Estimated by a model fitted to DFT

Task: estimate the estimated r2SCAN+rVV10 result for cubic CoSi2(110) on top of rock-salt PaN(100).
Answer: work of separation 2.8 J/m²